compound  symmetry  method  remark  result
amorphous Al0.65Te0.35O1.55N0.08  -  ML-r²SCAN  a learned potential made the glass  predicted Eg including tail states 2.8 eV
titanium containing dissolved fluorine at 650 kelvin  -  ML-r²SCAN  -  segregation free energy at grain boundaries (ΔF_seg) -0.2 eV
ThPdIn  P-62m  ML-r²SCAN  -  E_form -0.8 eV/atom
Ge3As4 (110) surface  P-43m  an ML model of the study of adsorption in HSE06 (starting from r2SCAN's structures)  -  sulfur adsorption energy calculated with the HSE06 hybrid functional -0.2 eV